Estimated by a model fitted to DFT

Q: What does surrogate r²SCAN+rVV10 give for Pmc21 ScAlN2(010) [wurtzite (10-10)] on Cmcm Ta3N5(001)?
A: The work per unit area to separate the interface into two free surfaces is 3.1 J/m².

Q: What does surrogate r²SCAN+rVV10 give for cubic Au (100)/orthorhombic Cs2S (100) (remark: this method failed a lab check: work of separation)?
A: The work per unit area to separate the interface into two free surfaces is 0.5 J/m².

Task: estimate the surrogate r²SCAN+rVV10 result for V (110) on a TaN (001) (rock salt type) substrate (remark: this method has passed no lab check, and failed one on pairs that react).
Answer: reversible work per unit area to separate the interface into two free surfaces 3.9 J/m²

Q: What does surrogate r²SCAN+rVV10 give for P42/mnm NiF2(101) on I41/amd TiO2(101)?
A: The work per unit area to separate the interface into two free surfaces is 0.8 J/m².

Q: What does surrogate r²SCAN+rVV10 give for cubic MgSe2 (100)/monoclinic Y2Si2O7 (010)?
A: The work per unit area to separate the interface into two free surfaces is 0.7 J/m².

Q: What does surrogate r²SCAN+rVV10 give for Al (111) on a CrB-type YSi (010) substrate (remark: this method has passed no lab check, and failed one on pairs that react)?
A: The reversible work per unit area to separate the interface into two free surfaces is 1.8 J/m².

Q: What does surrogate r²SCAN+rVV10 give for monoclinic NbSb2 (10-1)/orthorhombic Te2SO7 (010) (remark: this method failed a lab check: work of separation)?
A: The work per unit area to separate the interface into two free surfaces is 0.2 J/m².

Task: estimate the surrogate r²SCAN+rVV10 result for rhombohedral RbTbSe2 (10-14)/rhombohedral NaNO3 (10-11).
Answer: work per unit area to separate the interface into two free surfaces 0.4 J/m²

Q: What does surrogate r²SCAN+rVV10 give for hexagonal Mo2GaC (0001)/cubic MgIn2S4 (100) (remark: this method failed a lab check: work of separation)?
A: The work per unit area to separate the interface into two free surfaces is 2.6 J/m².

Task: estimate the surrogate r²SCAN+rVV10 result for monoclinic Ni3Sn4 (20-1)/hexagonal PbI2 (0001) (remark: this method failed a lab check: work of separation).
Answer: work per unit area to separate the interface into two free surfaces 0.3 J/m²

Q: What does surrogate r²SCAN+rVV10 give for rhombohedral PtCoO2 (0001)/tetragonal AlInAs2 (100) [zincblende (110)] (remark: this method failed a lab check: work of separation)?
A: The work per unit area to separate the interface into two free surfaces is 3.9 J/m².

Task: estimate the surrogate r²SCAN+rVV10 result for cubic LaSe (100)/rhombohedral Ag3AsS3 (11-20) (remark: this method failed a lab check: work of separation).
Answer: work per unit area to separate the interface into two free surfaces 1.3 J/m²

Q: What does surrogate r²SCAN+rVV10 give for tetragonal MgGeP2 (110)/cubic Mg2Si (110)?
A: The work per unit area to separate the interface into two free surfaces is 1.3 J/m².

Q: What does surrogate r²SCAN+rVV10 give for cubic Th (110)/cubic BaZrO3 (110) (remark: this method failed a lab check: work of separation)?
A: The work per unit area to separate the interface into two free surfaces is 1.6 J/m².

Task: estimate the surrogate r²SCAN+rVV10 result for tetragonal RbAlF4 (001)/cubic Lu2Ti2O7 (100).
Answer: work per unit area to separate the interface into two free surfaces 0.2 J/m²

Q: What does surrogate r²SCAN+rVV10 give for tetragonal Ti4O5 (001)/tetragonal PdHg (101)?
A: The work per unit area to separate the interface into two free surfaces is 1.8 J/m².

Task: estimate the surrogate r²SCAN+rVV10 result for tetragonal NbAs (001)/cubic LiZnN (100) (remark: this method failed a lab check: work of separation).
Answer: work per unit area to separate the interface into two free surfaces 2.6 J/m²

Task: estimate the surrogate r²SCAN+rVV10 result for cubic La (111)/hexagonal MoTe2 (0001) (remark: this method failed a lab check: work of separation).
Answer: work per unit area to separate the interface into two free surfaces 1.4 J/m²

Q: What does surrogate r²SCAN+rVV10 give for tetragonal BaS3 (101)/cubic Si (111)?
A: The work per unit area to separate the interface into two free surfaces is 1.5 J/m².

Q: What does surrogate r²SCAN+rVV10 give for orthorhombic Cu2SnTe3 (010)/orthorhombic Y3Ge5 (010)?
A: The work per unit area to separate the interface into two free surfaces is 1.1 J/m².

Q: What does surrogate r²SCAN+rVV10 give for Pm-3m ScPt(110) on Im-3m W(100)?
A: The work per unit area to separate the interface into two free surfaces is 3.9 J/m².

Q: What does surrogate r²SCAN+rVV10 give for Pnnm RuP2(001) on R-3c Fe2O3(0001)?
A: The work per unit area to separate the interface into two free surfaces is 1.7 J/m².

Task: estimate the surrogate r²SCAN+rVV10 result for tetragonal SnF4 (001)/rhombohedral NaYS2 (10-14).
Answer: work per unit area to separate the interface into two free surfaces 0.6 J/m²

Task: estimate the surrogate r²SCAN+rVV10 result for Pt (001) on a rock salt-type HfN (001) substrate (remark: this method has passed no lab check, and failed one on pairs that react).
Answer: reversible work per unit area to separate the interface into two free surfaces 4.6 J/m²